Machine-learning estimates for known or invented materials

We ran ML-DFT (r2SCAN) on Hf4MnBi2 (space group I4/mcm, no. 140) and found that its B0 is 81 GPa.
We ran ML-DFT (r2SCAN) on Cu2MgGeO4 (space group P2/c, no. 13) and found that its B0 is 155 GPa.
When P63/mmc Ti(10-10) on Pbcn Rh2S3(100) is calculated with ML-r2SCAN+rVV10 (remark: this method failed a lab check), the work of interfacial separation is 4.39 J/m2.
We ran ML-r2SCAN+rVV10 on Pt(001) on LaPO4(001) (monazite structure) (remark: this method failed a lab check) and found that its work of separation (WoS) is 0.90 J/m2.
We ran ML-hybrid DFT (HSE06) on Ge vacancy in Rb4GeSiSe6 (space group Cm) (remark: further charges may be stable) and found that its (1+/0) charge transition level above the VBM is 0.66 eV.
When KBaFeWO5F (space group Imm2, no. 44) is calculated with ML-hybrid DFT (HSE06), the ε∞ is 3.70.
When SbI3 (10-11) (space group R-3, no. 148) (from the bulk band edges) is calculated with ML-r2SCAN+rVV10, the IP is 6.22 eV.
When Cr5Se6S2 (01-12) (space group R-3m, no. 166) is calculated with ML-r2SCAN+rVV10, the surface formation energy is 0.75 J/m2.
When Cr12SbSe4N3 (space group Fmmm, no. 69) is calculated with ML-DFT (r2SCAN), the elastic shear modulus is 52 GPa.
We ran ML-DFT (r2SCAN) on amorphous Ta52Ba17Ga17Ge14 oxide (remark: a learned potential made the glass) and found that its low-frequency dielectric constant is 14.2.
We ran ML-DFT (r2SCAN) on melt-quenched amorphous (Al2O3)0.418(TiO2)0.312(SiO2)0.27 (remark: a learned potential made the glass) and found that its low-frequency dielectric constant is 9.9.
When Cu on InGaAs2(110) is calculated with ML-DFT (r2SCAN), the interface energy per unit area is 1.01 J/m2.
We ran ML-DFT (r2SCAN) on P4Nb2In3C3 (space group C2/c, no. 15) and found that its enthalpy of formation is -0.26 eV per atom.
When Ca3Ni7V2 (space group R-3m) is calculated with ML-DFT (r2SCAN), the predicted energy band gap is 0.00 eV.
When a neutral oxygen vacancy in Zr4Sc2B3Mo14O21 (space group P-4m2, no. 115) (O-rich) is calculated with ML-DFT (r2SCAN), the ΔEf is 4.64 eV.
We ran ML-r2SCAN+rVV10 on Bi2OS2(001) on a trigonal silica(01-11) substrate (remark: this method failed a lab check) and found that its work of interfacial separation is 0.90 J/m2.
When the GaAsP (P content 12.5%)/ZnMgSe (Zn content 37.5%) heterojunction, coherently strained to (001)-oriented Zn0.625Cd0.375Se is calculated with ML-HSE06 with spin–orbit coupling (remark: this method failed a lab check), the CBM of Zn0.375Mg0.625Se relative to GaAs0.875P0.125 is 0.41 eV.
We ran ML-DFT (r2SCAN) on Ba4Mg6Cu3Ag (space group Pm, no. 6) and found that its B0 is 27.4 GPa.
When Fe6Ni5Pt (space group Cmmm, no. 65) is calculated with ML-DFT (r2SCAN), the plasma frequency ωp is 6.17 eV.
We ran ML-r2SCAN+rVV10 with HSE06 band edges on 1L bismuth oxychloride supported on platinum(100) (remark: this method failed a lab check) and found that its electron Schottky barrier is 0.16 eV.
When the cadmium(0001)/scandium oxide (110) (bixbyite structure) interface is calculated with ML-r2SCAN+rVV10 with HSE06 band edges, the electron Schottky barrier is 2.18 eV.
When NaTiO(AsO4) (space group P21/c, no. 14) is calculated with ML-r2SCAN+U, the elastic shear modulus is 52 GPa.
We ran ML-r2SCAN with HSE06's shift on amorphous Sn40Ga32Se16Zn12 oxide (remark: a learned potential made the glass; this method failed a lab check) and found that its predicted Tauc band gap is 2.84 eV.
We ran ML-r2SCAN+rVV10 on melt-quenched amorphous (Ta2O5)0.344(Al2O3)0.295(HfO2)0.23(ZnO)0.131 (remark: a learned potential made the glass) and found that its elastic modulus is 116 GPa.